Approximate values: calculated results with some random noise added.

System: substitutional As on Si site 1 (1 Ti, 1 Ge and 3 Si neighbors) in the amorphous Ti₀.₅₀(Si,Ge)0.50 contact layer on Si₀.₅Ge₀.₅ (sample 12); functional: approximate r²SCAN (VASP, relaxed); E_seg relative to the bulk: -0.52 eV.
Based on approximate r²SCAN (VASP, unrelaxed, k points: 3), the E_seg relative to the bulk for P replacing Si in atomic layer 5 of the interface between amorphous Ti₀.₅₀(Si,Ge)0.50 and Si₀.₅Ge₀.₅ (site 3, coordinated to 4 Si, wide sample 4) is estimated at -0.65 eV.
Approximate HSE06 + SOC E_seg relative to the bulk for Si-site C at the junction of amorphous Hf₀.₅₀Si₀.₅₀ with Si (sample no. 3, layer 1, site no. 2, local environment: 3 Hf, 3 Si): about -0.91 eV.
In the approximate HSE06 + SOC description of substitutional Ga on Ge site 9 (5 Ti, 1 Ge and 2 Si neighbors) in the amorphous Ti₀.₅₀(Si,Ge)0.50 contact film on Si₀.₅Ge₀.₅ (sample 4), the E_seg relative to the bulk is -0.59 eV.
The short answer is that the approximate r²SCAN (VASP, relaxed) E_seg relative to the bulk for the C-doped a-Ti₀.₅₀Si₀.₅₀/Si contact (wide sample 10, dopant on Si site 10 in the film, next to 4 Ti + 3 Si) is about 1.23 eV.
For interstitial C in the amorphous film of an a-Ti₀.₅₀Ge₀.₅₀/Ge contact (site 1, 3 Ti and 1 Ge neighbors, sample 2), the approximate HSE06 + SOC E_seg relative to the bulk is -0.67 eV.
For a system consisting of the As_Si defect at film site 8 of Si/a-Ti₀.₅₀Si₀.₅₀ interface sample 1 (coordination environment: 7 Ti, 1 Si), the approximate r²SCAN (VASP, relaxed, force limit: 0.01) E_seg relative to the bulk is -1.33 eV.
The E_seg relative to the bulk for As for Ge in plane 4 (site 6, with 2 Ge and 2 Si as neighbours) at a contact of amorphous Ti0.50(Si,Ge)0.50 on Si0.5Ge0.5, wide sample 6, according to approximate r²SCAN (VASP, unrelaxed, cells: 2), is -0.63 eV.
[approximate HSE06 + SOC] The E_seg relative to the bulk for B for Si in plane 3 (site 2, with 4 Si as neighbours) at a contact of amorphous Hf0.50Si0.50 on Si, sample 1 is about -0.6 eV.
Going by approximate r²SCAN (Ansatz, unrelaxed), the E_seg relative to the bulk for the aluminum impurity occupying silicon site 4 in plane 4, surrounded by 4 Si, at an amorphous Ti₀.₅₀Si₀.₅₀ contact on silicon (sample 9) should be about -1.3 eV.
System: As for Si in plane 4 (site 6, with 4 Si as neighbours) at a contact of amorphous Ti0.50Si0.50 on Si, wide sample 6; functional: approximate r²SCAN (VASP, relaxed); E_seg relative to the bulk: about -0.48 eV.
Approximate r²SCAN (Ansatz, on VASP's structure, k points: 4) puts the E_seg relative to the bulk for P_Si at the a-Ti₀.₅₀(Si,Ge)0.50/Si₀.₅Ge₀.₅ interface (sample 3, plane 2, site 1, coordinated by 4 Si) at -0.46 eV.
We consider the sulfur impurity replacing germanium at site 15, surrounded by 5 Ti and 1 Ge, inside the amorphous Ti₀.₅₀(Si,Ge)0.50 film contacting Si₀.₅Ge₀.₅ (wide sample 7), for which the approximate r²SCAN (VASP, relaxed) E_seg relative to the bulk is about -3.12 eV.
Result for As for Si in plane 1 (site 4, with 3 Ti and 3 Si as neighbours) at a contact of amorphous Ti0.50Si0.50 on Si, wide sample 1, approximate HSE06 + SOC level, E_seg relative to the bulk: about -0.64 eV.
